ML estimates for possibly hypothetical materials (not first-principles results):

We ran ML-HSE06 on In₂S₄Zn (I4̄, #82) and found that its electronic permittivity is 5.33.